YHf10Ti4N14 (space group P-31m), (0001) surface; ML-r²SCAN; workfunction 3.58 eV